Cr2MnCsI4Cl5 (C2/m, #12) was studied in ML-r²SCAN+U+rVV10, where its mh equals 2.16 mₑ.

The (010) surface of Sb6Ta5In (Cmm2) was studied in ML-r2SCAN, where its workfunction equals 4.43 eV.

A N substitutional on As in Zn2As2O7 (C2/c, #15) was studied in ML-r²SCAN with HSE06 band edges (remark: further charges may be stable), where its (0/1-) charge transition level above the VBM equals 2.63 eV.

scheelite-type LuPO4 was studied in ML-r²SCAN+U, where its bulk modulus B0 equals 182 GPa.

The (103) surface of Nb3ZnH (P42/mmc) was studied in ML-RPBE, where its adsorption energy of atomic hydrogen at the GGA-RPBE level equals -0.88 eV.

InTaO4(010) with a Rh(111) overlayer was studied in ML-r²SCAN+rVV10 with HSE06 band edges, where its n-type SBH equals 2.04 eV.

a RuHf/a-ZrO2 gate stack was studied in ML-r2SCAN (remark: a learned potential made the glass; this method failed a lab check), where its Φm,eff equals 3.84 eV.

In0.625Ga0.375As/GaSb on InP(001) was studied in ML-HSE06 + SOC (remark: this method failed a lab check), where its VBO (first layer relative to the second layer) equals -0.80 eV.

BiNi4Ga2Y4Sb (P3m1, #156) was studied in ML-HSE06, where its estimated bandgap equals 0.00 eV.

Within ML-r²SCAN+rVV10 with HSE06 band edges, GdAlO3(100)/Mg2Si(111) (remark: 4f levels left out) is found to have a VBO (film relative to the substrate) of -4.60 eV.

a-As-S-Sb-Te (29 at.% S, 24 at.% Sb and 17 at.% Te, balance As) was studied in ML-r²SCAN+rVV10 (remark: a learned potential made the glass), where its elastic modulus (E) equals 20.6 GPa.

Pb3GaF9·H2O (P-1) was studied in ML-r2SCAN, where its electron effective mass m* equals 1.20 mₑ.

a-Sr22.7Si19.3O51N7 was studied in ML-r²SCAN+rVV10 (remark: a learned potential made the glass), where its elastic modulus (E) equals 69 GPa.

Within ML-r2SCAN, Sr3LiGe4Pd5 (Cmcm, #63) is found to have a rigidity modulus of 29.1 GPa.

Ga vacancy hopping in Ga2In5Mg5 (C2/m, #12) (path: the easiest) was studied in ML-r²SCAN on a learned potential's paths, where its migration energy barrier equals 0.57 eV.

Within ML-r²SCAN+rVV10, amorphous Si49La43Nb8 oxide (remark: a learned potential made the glass) is found to have a ΔEf of -3.35 eV/atom.

Zn2Tm2AsPO2 (P4/nmm, #129) was studied in ML-r2SCAN, where its bulk modulus B0 equals 92 GPa.

MnSnO4 (I41md) was studied in ML-r2SCAN, where its electron effective mass m* equals 0.87 mₑ.

K2PtSe2 (Immm) was studied in ML-r²SCAN and r²SCAN+rVV10, where its high-frequency dielectric constant ε∞ equals 5.65.

Within ML-HSE06, a C substitutional on O in Ga2SrO4 (P21/c, #14) (remark: further charges may be stable) is found to have a (1+/0) charge transition level above the VBM of 3.28 eV.

ZnHfCr2O8 (C2/c) was studied in ML-r2SCAN, where its ε(0) equals 20.4.

Within ML-r²SCAN+rVV10, the (010) face of C4H6FO6Tb (C2/m, #12) is found to have a γ_surf of 0.40 J m-2.

AlCdCuS3 (Cm, #8) (at 300 K) was studied in ML-r2SCAN, where its lattice thermal conductivity without isotope scattering equals 5.7 W m-1 K-1.

NaLa4S5 (R-3) was studied in ML-r²SCAN+U, where its estimated bandgap equals 0.00 eV.

Within ML-r²SCAN+rVV10 with HSE06 band edges, 1L ZrS3 supported on ZrSiTe (remark: this method failed a lab check) is found to have an n-type SBH of 0.29 eV.

Cd2Mg3Ca2K4P6 (P-1, #2) was studied in ML-r²SCAN+rVV10, where its electron effective mass m* equals 0.32 mₑ.

CaCu3Pt4O12 (Im-3) was studied in ML-r2SCAN, where its mean linear CTE at 300 K equals 6.0 ppm/K.

amorphous Ni72Ir16Ta12 was studied in ML-r2SCAN (remark: a learned potential made the glass; the modulus is about 15% above a fully relaxed glass's), where its elastic modulus (E) equals 146 GPa.

Within ML-r²SCAN+rVV10 with HSE06 band edges, Ba2ZrS4(001)/SrSe(100) is found to have a VBO (film relative to the substrate) of -0.15 eV.

Within ML-r²SCAN+rVV10, NiGe(011) with an Os(0001) overlayer (remark: this method failed a lab check) is found to have an ideal work of separation of 3.24 J m-2.

Fd-3m MgCu2(100) on Fd-3m Pd13Te3(100) was studied in ML-r²SCAN+rVV10 (remark: this method failed a lab check), where its ideal work of separation equals 3.26 J m-2.

Within ML-DD-RSH-CAM, an Al substitutional on Zn in Zn3MgSe4 (I-42m, #121) (remark: further charges may be stable) is found to have a (1+/0) charge transition level above the VBM of 3.32 eV.